Approximate values from a learned model for real and hypothetical materials (not calculations)

## β-AlxIn1−xGaO3 (x = 0.5)–β-Al0.5In0.25Ga1.25O3 heterointerface on β-Al1.25Ga0.75O3(010)
an ML model of a dielectric-dependent hybrid + SOC results
remark: this method failed a lab check
electron barrier from the first layer into the second: 0.41 eV

## KxNa1−xTaO3 (x = 0.5)–BiScO3 heterointerface on SrTiO3(001)
an ML model of a dielectric-dependent hybrid + SOC results
remark: this method failed a lab check
electron barrier from the first layer into the second: 0.63 eV